Surrogate-model predictions

crystal  theory  remark  result
Pm-3m FeRh(110) on P4mm BaTiO3(100)  ML-r²SCAN+rVV10  this method failed a lab check: work of separation  work of interfacial separation 2.01 J m-2
film of Ca2Al2O5(010) (Ima2) on Ba2ZrS4(001) (I4/mmm)  ML-r²SCAN+rVV10  -  work of interfacial separation 1.02 J m-2
P21212 Pd7Se4(010) on P6/mmm TiB2(0001)  ML-r²SCAN+rVV10  -  work of interfacial separation 4.64 J m-2
Pm-3m Ca3SnO(110) on R-3m Ba3Nb2O8(01-12)  ML-r²SCAN+rVV10  -  work of interfacial separation 0.71 J m-2
I4/mcm RbN3(100) on Pnnm FeP2(001)  ML-r²SCAN+rVV10  -  work of interfacial separation 0.76 J m-2
P-3m1 Co2AlSi2(11-20) on Pnma SrRuO3(100)  ML-r²SCAN+rVV10  -  work of interfacial separation 2.22 J m-2
I4/m Nb5Se4(110) on P-3m1 SnSe2(0001)  ML-r²SCAN+rVV10  this method failed a lab check: work of separation  work of interfacial separation 0.59 J m-2
film of Pa(110) (I4/mmm) on YGe3(010) (Cmcm)  ML-r²SCAN+rVV10  -  work of interfacial separation 3.53 J m-2
film of CuAu(101) (P4/mmm) on Co2B(110) (I4/mcm)  ML-r²SCAN+rVV10  -  work of interfacial separation 3.44 J m-2
film of Ge(111) (Fd-3m) on GdTaO4(010) (P2/c)  ML-r²SCAN+rVV10  -  work of interfacial separation 0.71 J m-2
film of TiTc(100) (Pm-3m) on ZrAl3(101) (I4/mmm)  ML-r²SCAN+rVV10  -  work of interfacial separation 4.36 J m-2
film of NbIr3(100) (Pm-3m) on CaSnO3(0001) (R-3)  ML-r²SCAN+rVV10  this method failed a lab check: work of separation  work of interfacial separation 1.18 J m-2
I41/amd In2S3(001) on Pm-3m CsPbF3(100)  ML-r²SCAN+rVV10  -  work of interfacial separation 0.56 J m-2
BaWO4(101) with a TiN(001) overlayer  ML-r²SCAN+rVV10  this method failed a lab check: a work of adhesion's change between two substrates  work of separation (WoS) 0.66 J m-2
film of YbPd(110) (Pm-3m) on FeNi3(111) (Pm-3m)  ML-r²SCAN+rVV10  -  work of interfacial separation 2.8 J m-2
I41/amd YSi2(101) on P63/mmc AuSn(0001)  ML-r²SCAN+rVV10  -  work of interfacial separation 2.35 J m-2
film of Rb2TeCl6(100) (Fm-3m) on ZnSiN2(010) (Pna21)  ML-r²SCAN+rVV10  -  work of interfacial separation 0.43 J m-2
film of Ti6Ge5(010) (Ibam) on TiGa3(112) (I4/mmm)  ML-r²SCAN+rVV10  -  work of interfacial separation 2.7 J m-2
film of ScNi2(110) (Fd-3m) on NbGe2(10-10) (P6222)  ML-r²SCAN+rVV10  -  work of interfacial separation 4.09 J m-2
P63/mmc Zr(10-10) on Pm-3m SrHg(100)  ML-r²SCAN+rVV10  -  work of interfacial separation 2.23 J m-2
film of PdCu3(110) (Pm-3m) on ZrGe2(001) (Cmcm)  ML-r²SCAN+rVV10  -  work of interfacial separation 2.82 J m-2
La(001) on Nb2O5(100) (B-type pentoxide structure)  ML-r²SCAN+rVV10  this method failed a lab check: a work of adhesion's change between two substrates  work of separation (WoS) 2.56 J m-2
film of LaZn(110) (Pm-3m) on NbIr3(100) (Pm-3m)  ML-r²SCAN+rVV10  -  work of interfacial separation 4.19 J m-2
P4/mmm CuAu(001) on Im-3m Na(110)  ML-r²SCAN+rVV10  -  work of interfacial separation 1.56 J m-2